Estimates, from a fitted model

# ML-estimated elastic constant C44 [gigapascals]; ML-estimated thermal conductivity [W/(m K)]; ML-estimated atomic volume [Å³]; ML-estimated enthalpy of formation from the elements [eV per atom]; ML-estimated Young's modulus [GPa]
K2AgLaCl6 | 6.7, 0.498, 29, -2.1, 24
Cu₀.₉₆Au₀.₀₄ | 74, 287, 12.0, -0.01, 130
YbTe3 (Pm-3m) | 16.7, 15.0, 29, -0.9, 54
Ga₃CaSr₅Na₃Se₁₂ | 16.9, 0.94, 26, -1.6, 48
Li0.3Na0.7I | 8.7, 0.82, 32, -1.5, 23
RuHgF6 | 18.9, 1.29, 14.2, -1.8, 34
Co₃Fe₂Si₃O₁₂ | 72, 4.64, 10.1, -2.2, 200
Ta3Sn7 | 42.8, 6.3, 22, -0.11, 130
MgC₀.₅₇₆Au₀.₃₈₄ | 49.6, 20.9, 14.7, -0.21, 140
HfOCl₀.₅₂₅F₀.₁₇₅ | 42.8, 3.43, 15.7, -2.9, 120
Hf3As4 | 61, 3.79, 19.2, -1.0, 160
Ba₀.₂₅Ca₀.₇₅Ge₂ | 35.3, 3.34, 24, -0.50, 75
Zr₀.₆Ta₀.₄C₀.₉₄ | 209, 32.1, 12.2, -1.0, 480
EuO₀.₆S₀.₄ | 41.7, 2.39, 21, -2.9, 110
La₀.₉₄Tb₀.₀₆N₀.₉₄ | 64, 3.10, 18.4, -1.6, 160
V₃Si₀.₉O₀.₁ | 85, 14.3, 13.1, -0.50, 210
Ag₀.₉Si₀.₁ (Fm3̄m) | 43.1, 73, 16.7, 0.02, 80
W₃Sb₆.₂₄Te₀.₇₆ | 69, 3.28, 22, -0.02, 160
VMnNb | 67, 19.3, 14.5, -0.13, 180
Nb₄N | 80, 24.9, 15.2, -0.50, 250
Bi₃AgK₂I₆Br₆ | 7.8, 0.262, 37, -0.8, 18
Fe₀.₇Pd₀.₃ | 86, 48.0, 13.4, -0.05, 150
KSrF3 | 17.0, 3.16, 18.8, -3.7, 57
Ca₀.₀₈₁Mg₀.₀₆₉Fe₂.₉₂₅In₁.₄₂₅Si₃Al₀.₄₇₅O₁₂ | 68, 2.97, 10.7, -2.5, 180